Machine-learning estimates for possibly hypothetical materials.

With ML-DFT (r2SCAN), we obtain for Co4Ga12La3Rh5Si6 (No. 119) an interband ε2 (2 eV) of 20.6.
Calculations on HfIrRu2 (No. 123) with ML-DFT (r2SCAN) yield a wavelength (dip in reflectance) of 446 nm.
With ML-DFT (r2SCAN), we obtain for LaY2AlO6 (Cm) a density of 5.55 g/cm³.
With ML-r2SCAN+U, we obtain for BiMnO6Sb (No. 102) a Young's modulus of 179 GPa.